Q: What does ML-r2SCAN+rVV10 shifted to the HSE06 gap give for C6H14Zr4O6 (P21/c)?
A: The refractive index at long wavelengths is 1.91.

Task: estimate the ML-r2SCAN+rVV10 shifted to the HSE06 gap result for Cs2SnI4 (Cmce).
Answer: refractive index at long wavelengths 2.21

Q: What does ML-r2SCAN shifted to the HSE06 gap give for Ga2SeS2 (I4/mmm, #139)?
A: The refractive index at long wavelengths is 2.35.

Q: What does ML-r2SCAN+rVV10 shifted to the HSE06 gap give for BaSrZnN2 (Cmc2_1, #36)?
A: The refractive index at long wavelengths is 2.51.